At the ML-r²SCAN+rVV10 level, P63/mmc Ta2GaC(0001) on P63mc GaN(0001)B, fit 3 (remark: this method failed a lab check) shows a work of separation of 4.88 J/m².
According to ML-r²SCAN+rVV10, orthorhombic barium titanate (010) grown on rhombohedral GST124 (0001) (remark: this method failed a lab check) has a work of separation of 0.32 J/m².